# Values estimated by a neural network for known or invented materials (not simulated directly)

With ML-r2SCAN+rVV10 with HSE06 band edges, we obtain for interstitial H in MoTe2 (R3m) (remark: further charges may be stable) a (+/0) level relative to the valence band maximum of 1.00 eV. Calculations on a largely disordered AlPd/amorphous HfO2 gate stack with ML-r²SCAN (remark: a learned potential made the glass; this method failed a lab check) yield an effective work function of 3.80 eV. With ML-r2SCAN+rVV10, we obtain for Pb3O4(100) on a ScNiBi(110) substrate (remark: this method failed a lab check) a work of separation of 2.22 J/m^2. With ML-r²SCAN, we obtain for ordered Ta2Ge0.5Si0.5C (P-6m2) an E_form of -0.54 eV per atom. Calculations on amorphous Si45Zr29P26 oxide with ML-r2SCAN with HSE06's shift (remark: a learned potential made the glass; this method failed a lab check) yield an estimated E_Tauc of 5.90 eV. With ML-r2SCAN+U, we obtain for K4Na2V3N3O6 (P63/mmc) a bulk modulus K of 51.2 GPa. Calculations on Al alloyed with Fe (T = 700 K) with ML-r²SCAN yield a grain boundary segregation free energy of -0.35 eV. Calculations on Ge4BiSbS2 (P6_3/mmc) with ML-r2SCAN+rVV10 yield an estimated E_g of 0.00 eV. With ML-r²SCAN, we obtain for Ti3SnO6(SeO4)2 (P1) a bulk modulus K of 64 GPa. With ML-r²SCAN, we obtain for an IrMo/amorphous Al2O3 gate stack, with 4.5 interfacial O atoms per nm² (remark: a learned potential made the glass; this method failed a lab check) an effective work function of 5.08 eV. Calculations on SrVNbAu2 (P-62m) with ML-r²SCAN yield an E_form of -0.23 eV per atom. With ML-r2SCAN+D3, we obtain for amorphous Ge42As11S47 (remark: a learned potential made the glass) a formation energy of -0.14 eV per atom. Calculations on non-crystalline (SiO$_{2}$)$_{0.851}$(Al$_{2}$O$_{3}$)$_{0.098}$(Y$_{2}$O$_{3}$)$_{0.052}$ with ML-r2SCAN+rVV10 (remark: a learned potential made the glass) yield an elastic modulus (E) of 74 GPa. Calculations on melt-quenched amorphous Si0.4Te0.04Se0.56 with ML-r2SCAN+rVV10 (remark: a learned potential made the glass) yield an elastic modulus (E) of 17.7 GPa. With ML-RPBE, we obtain for the Ca4NiAs8PdPt6 (001) surface (P1) an OOH adsorption energy (RPBE) of 2.90 eV. With ML-HSE, we obtain for Rh2Te (Cmcm) an estimated E_g of 0.00 eV. Calculations on Pt2InRh (Pmmn) with ML-r²SCAN yield a plasma energy of 4.17 eV. Calculations on Au3Ga3SiSe8 (P-4) with ML-r²SCAN yield an electronic contribution to the dielectric constant of 7.95. With ML-r2SCAN+rVV10 with HSE06 band edges, we obtain for a Na2Se(111)/hexagonal CdS(10-10) heterostructure an E_v(Na2Se) - E_v(CdS) of 0.02 eV. Calculations on Zr4O5N2 (Amm2) with ML-r2SCAN+rVV10 yield an E_form of -3.13 eV per atom. Calculations on a Ti3Pd5/GaN(000-1) Schottky junction with ML-r²SCAN yield an interfacial energy of 0.83 J/m^2. Calculations on the (10-17) surface of CuBe4N3 (R-3m) with ML-r2SCAN+rVV10 yield a surface energy σ of 1.42 J/m^2. Calculations on paired Cu-on-Si and Si-on-Cu antisites in CuSi2GaTe4 (I-42m) (charge: 0) with ML-r2SCAN+rVV10 yield a site-exchange energy for two neighboring atoms of 0.44 eV. Calculations on Pd7Ag6 (R-3m) with ML-r²SCAN yield an estimated E_g of 0.00 eV.